Estimates, from a fitted model

Table. ML-estimated ion-clamped dielectric constant.
GeFe4P12 20
Cd0.9Mg0.1As2 (cadmium magnesium arsenide) 11
CuTeS4 7.7
Rb0.95Cs0.05Cl (rubidium cesium chloride) 2.2
BH12C3.95O0.05N 2.4
Lu0.21Yb0.79VO4 (lutetium ytterbium vanadium oxide) 3.9
MoSeO5 4.5
VAs3O7 3.7
SrNdGaS4 (strontium neodymium gallium sulfide) 5.5
Fe0.4Al1.6O3 3.4
SrAl2Fe2O7 (strontium aluminum iron oxide) (R32) 3.2
Ni3SrTe4O12 4.1
In2SrB2O7 (R32) 3.2
Sr2VSbO6 4.5
In2Sr3As4O16 3.1
Ba4Hf3S10 6.7